Estimates for ideal, clean interfaces

compound  functional  work of separation [J/m²]
IrSi (010) [Pnma]/TiIr3 (110) [Pm-3m] interface  surrogate r2SCAN+rVV10  4.4
Nb (110) [Im-3m]/In (101) [I4/mmm] interface  surrogate r2SCAN+rVV10  2.7
Pm-3m ErMg(100) on F-43m NiMnSb(111)  surrogate r2SCAN+rVV10  2.7
Fddd SrN6(001) on I-4 ZnAl2Te4(100)  surrogate r2SCAN+rVV10  0.5